Estimated by a model fitted to DFT

* I4/mmm TiAl3(001) on P4/nmm SnO(001): ML-predicted r2SCAN+rVV10 (remark: this method failed a lab check: work of separation) W_sep 1.53 J m-2
* film of Pa(110) on Ge(111): ML-predicted r2SCAN+rVV10 (remark: this method failed a lab check: work of separation) W_sep 2.56 J m-2
* film of Ta5Si3(101) on Hf3AlN(001): ML-predicted r2SCAN+rVV10 W_sep 4.25 J m-2
* film of Hf3Ge2(110) on t-ZrO2(100): ML-predicted r2SCAN+rVV10 (remark: this method failed a lab check: work of separation) W_sep 2.46 J m-2